All results below come from a machine-learned surrogate that estimates what the named method would give; none is a calculation or measurement. Some random noise has been added.

Note that the ML-HSE06 neutral binding energy (referenced to the two isolated neutral defects, positive if pairing is favoured) for a complex of the V_Zr defect and a single Pt atom replacing Si at nearest-neighbour separation in zircon, ZrSiO4 is 3.51 eV.
The entry for substitutional Sb on the S site and Cl at a site normally held by S in adjacent positions in the zinc-blende ZnS lattice records the ML-HSE06 pairing energy (isolated neutral defects minus neutral pair, positive if bound) as 2.8 eV.
For the neutral binding energy (referenced to the two isolated neutral defects, positive if pairing is favoured) of orthorhombic Si2N2O containing F substituting for O and the V_O defect as nearest neighbours, ML-HSE06 yields about 1.1 eV.
The entry for Co occupying one N site immediately neighbouring a vacancy left by a missing N atom in orthorhombic Si2N2O records the ML-HSE06 complex binding energy (sum of the two neutral formation energies minus that of the neutral pair) as 2.37 eV.
The ML-HSE06 prediction for the defect-defect binding energy of the first-neighbour pair formed by Pd at a site normally held by La and one Se atom in place of a host O atom in rhombohedral LaAlO3 (remark: all defects neutral) is 2.38 eV.
ML-HSE06 | the O-on-As substitution next to substitutional C on the As site in zinc-blende AlAs | neutral-state binding energy | about 1.90 eV
Applied to monolayer MoSe2 containing Co substituting for Mo and As occupying one Mo site as nearest neighbours, ML-HSE06 gives the defect-pair binding energy (all species neutral, positive for attraction) as about 0.9 eV.
With the ML-HSE06 functional, the binding energy (neutral pair relative to its separate neutral parts, positive if bound) for the As_W substitutional defect adjacent to Re occupying one W site in bulk 2H-WS2 works out to about 0.58 eV.
ML-HSE06 puts the neutral-state binding energy for a single Co interstitial and an interstitial Zr atom in adjacent positions in the SnO lattice at about 0.8 eV.
We report the ML-HSE06 defect-pair binding energy for As on the O sublattice as a nearest neighbour of the V_Ti defect in SrTiO3 (I4/mcm) (remark: all defects neutral) as 7.4 eV.
